Estimates, from a fitted model

Columns: ML-estimated band-gap energy [electron volts]; ML-estimated Debye temperature [kelvin]; ML-estimated volume per atom [Å³/atom]
Eu3Sb3PS9 1.54 218 25
Ga2Ge2Se7 2.13 208 26
Ni0.92HoSb0.3As0.7 0.32 306 18.8
NaLiCu0.75Zn0.25O2 1.99 453 11.3
TmCu3Te2.25O0.75 0.69 210 19.9
BAs0.32P0.68 2.00 825 12.3
CdBi0.6In0.4PSe 0.91 175 26
P-6m2 Ga0.79In0.21Se 1.87 201 25
K2NaPO4 6.16 382 14.9
Ho0.01Yb0.99TaO4 4.67 422 11.9
Ba3Gd2(AsS4)4 2.57 223 26
Cs3As5S0.18O8.82 3.49 178 22
Ce0.93Lu0.07O1.9 3.20 446 13.3
Ni0.96In0.04O 3.72 579 9.3
Cmc21 Ag2PtO2 0.45 176 13.8
Na4La6Hf3Zn2S19 2.38 257 23